Estimates, from a fitted model

# ML-estimated thermal conductivity [W/(m K)]; ML-estimated formation energy [eV/atom]
CsY0.99Er0.01F4 = 1.73, -3.98
Ca3Ti2Ga8C3O25 = 2.09, -2.42
NaAg3Se2 = 0.356, -0.42
EuSnN2 (Pna2_1, #33) = 7.6, -0.69
Zn0.72Be0.28Se = 5.4, -0.89
Sr(HO)2 = 8.1, -2.01
Sb4Sn3Os (I-42m, #121) = 7.1, -0.10
Sr4Sn4S11 = 1.03, -1.33
Sc0.03Al0.97N = 34.5, -1.65
Pr0.9Tb0.1Sb2Ga = 9.1, -0.78
Na3In2(PO4)3 = 3.03, -2.46
P2Te3 (Pnma, #62) = 1.65, 0.05
Mg0.8Zn0.2S = 4.29, -1.58
Si2Br5N = 1.31, -1.02
Tl3AgSe2 (P2_1/c, #14) = 0.350, -0.32
ZrHgTe3 = 0.73, -0.69
ZnSnS2 = 1.74, -0.67
Sr4B3AuO10 (Cm, #8) = 2.01, -2.76
Ge4Se3O = 1.16, -0.46
ZnNa2SnSe4 = 0.87, -0.88
LaZr12Cr3N4 = 4.81, -0.84
Er2.94Ge3Lu0.06Ru2 = 4.43, -0.82
CrGe2 = 3.87, -0.04
H4NOF = 1.65, -0.92
TmCoAs = 3.04, -0.96
Ba0.6La0.001F2.4 = 1.30, -2.53
Nd7Hf6AlO24 = 1.95, -3.82
MoCo2S4 = 4.08, -0.65
Na0.97K0.03Cl = 4.86, -2.14
Cu3NbS3.88Se0.12 = 3.70, -0.71
CdH2 (I4_1/acd, #142) = 3.08, 0.16
ZrO1.5Se0.5 = 5.7, -3.26